Surrogate-model predictions

formula	system	theory	remark	+2/0 level relative to the VBM [eV]
monoclinic HfO2	S_O substitution beside nickel on the hafnium site	estimated HSE06	shallow levels aren't counted	2.24